Formula & Method & Remark & per-atom formation energy [eV per atom] \\
\hline
glassy Si₀.₄₉Mg₀.₄Al₀.₁₁Ox & ML-r²SCAN & a learned potential made the glass & -2.94 \\
glassy Te-La-Zr-O-N (cation ratio Te:La:Zr = 73:18:9, N/(N+O) = 0.36) & ML-r²SCAN & a learned potential made the glass & -1.43 \\
amorphous Ge24Si13Ga26S37 & ML-r2SCAN+D3 & a learned potential made the glass & -0.33 \\
glassy Sc-Si-O-N (cation ratio Sc:Si = 54:46, N/(N+O) = 0.08) & ML-r²SCAN & a learned potential made the glass & -3.14 \\
glassy Si-Ta-O-N (cation ratio Si:Ta = 64:36, N/(N+O) = 0.18) & ML-r²SCAN & a learned potential made the glass & -2.51 \\
glassy SiYSrOx (Si:Y:Sr = 86:7:7) & ML-r²SCAN & a learned potential made the glass & -3.01 \\
amorphous Si69Sc22Al9 oxide & ML-r²SCAN & a learned potential made the glass & -3.07 \\
glassy Si-Al-O-N (cation ratio Si:Al = 60:40, N/(N+O) = 0.19) & ML-r²SCAN & a learned potential made the glass & -2.57 \\
glassy gallium aluminum scandium oxide (Al/(Ga+Al+Sc) = 0.21, Sc/(Ga+Al+Sc) = 0.17) & ML-r²SCAN & a learned potential made the glass & -2.65 \\
glassy Al₀.₆₇La₀.₂₁Si₀.₁₂Ox & ML-r²SCAN & a learned potential made the glass & -3.26 \\
glassy Al–As–Te–S (9 at.% Al, 33 at.% As, 22 at.% Te and 36 at.% S) & ML-r2SCAN+D3 & a learned potential made the glass & -0.18 \\
glassy Si–Sb–S (7 at.% Si, 10 at.% Sb and 83 at.% S) & ML-r2SCAN+D3 & a learned potential made the glass & -0.11 \\
amorphous Si69Ta31 oxynitride with 19% N & ML-r²SCAN & a learned potential made the glass & -2.49 \\
glassy Mg₀.₅₈Si₀.₃₅Sc₀.₀₇Ox & ML-r²SCAN & a learned potential made the glass & -2.99 \\
glassy Mg₀.₅₈Si₀.₃₃Ta₀.₀₉Ox & ML-r²SCAN & a learned potential made the glass & -2.93 \\
glassy Y-Si-O-N (cation ratio Y:Si = 64:36, N/(N+O) = 0.21) & ML-r²SCAN & a learned potential made the glass & -3.06 \\
glassy Ga–Si–Te–Se (25 at.% Ga, 20 at.% Si, 28 at.% Te and 27 at.% Se) & ML-r2SCAN+D3 & a learned potential made the glass & -0.29 \\
amorphous Ta52Al45Mg3 oxide & ML-r²SCAN & a learned potential made the glass & -3.01 \\
glassy Y₀.₄₉Si₀.₃₉Al₀.₁₂Ox & ML-r²SCAN & a learned potential made the glass & -3.40 \\
amorphous Si29As12Se59 & ML-r2SCAN+D3 & a learned potential made the glass & -0.31 \\
glassy Ga–Ge–Te (8 at.% Ga, 27 at.% Ge and 65 at.% Te) & ML-r2SCAN+D3 & a learned potential made the glass & -0.01 \\
glassy Y₀.₃₄Ga₀.₃Sr₀.₂₂Al₀.₁₄Ox & ML-r²SCAN & a learned potential made the glass & -3.07 \\
glassy Si₀.₃₆Ta₀.₂₉Mg₀.₂₇Sr₀.₀₈Ox & ML-r²SCAN & a learned potential made the glass & -2.99 \\
glassy Si-La-O-N (cation ratio Si:La = 65:35, N/(N+O) = 0.33) & ML-r²SCAN & a learned potential made the glass & -2.57 \\